Machine-learning estimates, not calculations

Task: estimate the ML-estimated r²SCAN+rVV10 result for Mo5Si3(100) (I4/mcm) covered by PdCoO2(0001) (R-3m).
Answer: work of separation (WoS) 5.32 J/m^2

Q: What does ML-estimated r²SCAN+rVV10 give for KLuS2(10-14) (R-3m) covered by Sb(0001) (R-3m) (remark: this method failed a lab check: work of separation)?
A: The work of separation (WoS) is 0.36 J/m^2.